# Values estimated by a neural network for known or invented materials

1. CsCl-type IrZr: ML-r²SCAN (remark: without LO-TO splitting) highest optical phonon frequency at Γ 140 cm-1
2. SnSi3 in C2: ML-r²SCAN (remark: without LO-TO splitting) highest optical phonon frequency at Γ 474 cm-1
3. orthorhombic AgCr2CuSn2Te8 in Pnn2: ML-r²SCAN (remark: without LO-TO splitting) highest optical phonon frequency at Γ 220 cm-1
4. VO[BO2F(OH)] in P-1: ML-r2SCAN+U (remark: without LO-TO splitting) highest optical phonon frequency at Γ 3647 cm-1
5. monoclinic AuNa5O4 in C2/m: ML-r²SCAN (remark: without LO-TO splitting) highest optical phonon frequency at Γ 553 cm-1
6. hexagonal I3KMg in P63/mmc: ML-r2SCAN+rVV10 (remark: without LO-TO splitting) highest optical phonon frequency at Γ 269 cm-1
7. monoclinic DyS2 in C2: ML-r2SCAN+D4 (remark: without LO-TO splitting) highest optical phonon frequency at Γ 443 cm-1
8. Li10BeNb3VO16 in I-4: ML-HSE (remark: without LO-TO splitting) highest optical phonon frequency at Γ 896 cm-1
9. rhombohedral La3Rb4S8Sc in R-3m: ML-r2SCAN+rVV10 (remark: without LO-TO splitting) highest optical phonon frequency at Γ 288 cm-1
10. triclinic LaMg2MoO3S3 in P1: ML-r2SCAN+U (remark: without LO-TO splitting) highest optical phonon frequency at Γ 704 cm-1
11. monoclinic ordered Sr0.6Ca0.4Mg2Sb2 in C2: ML-r²SCAN (remark: without LO-TO splitting) highest optical phonon frequency at Γ 286 cm-1
12. cubic CuFeRh2 in Fm-3m: ML-r²SCAN (remark: without LO-TO splitting) highest optical phonon frequency at Γ 246 cm-1
13. tetragonal Mg2MnO4Zn in I-42m: ML-r2SCAN+U (remark: without LO-TO splitting) highest optical phonon frequency at Γ 559 cm-1
14. trigonal O6SrTeZr in P-31c: ML-r²SCAN (remark: without LO-TO splitting) highest optical phonon frequency at Γ 699 cm-1
15. monoclinic InMnSn4 in C2/m: ML-r2SCAN+rVV10 (remark: without LO-TO splitting) highest optical phonon frequency at Γ 189 cm-1
16. trigonal AcCs3Nb2O8 in P-3m1: ML-HSE (remark: without LO-TO splitting) highest optical phonon frequency at Γ 911 cm-1
17. tetragonal HfLaMgO in P4/nmm: ML-r²SCAN (remark: without LO-TO splitting) highest optical phonon frequency at Γ 382 cm-1
18. tetragonal CuF5Fe in P-4: ML-r2SCAN+U (remark: without LO-TO splitting) highest optical phonon frequency at Γ 604 cm-1
19. Na2IrGeO4 in Pc: ML-r2SCAN+U (remark: without LO-TO splitting) highest optical phonon frequency at Γ 784 cm-1
20. triclinic Bi3La4Li3O18Sc2 in P-1: ML-r²SCAN (remark: without LO-TO splitting) highest optical phonon frequency at Γ 667 cm-1
21. orthorhombic Cu2PbS2 in Pbam: ML-HSE (remark: without LO-TO splitting) highest optical phonon frequency at Γ 324 cm-1
22. Rb2CaCl4 in I4/mmm: ML-r2SCAN+rVV10 (remark: without LO-TO splitting) highest optical phonon frequency at Γ 289 cm-1
23. orthorhombic Lu3NO3 in Pnma: ML-r²SCAN (remark: without LO-TO splitting) highest optical phonon frequency at Γ 686 cm-1
24. Ag2DyInS4 in I-4: ML-r²SCAN (remark: without LO-TO splitting) highest optical phonon frequency at Γ 329 cm-1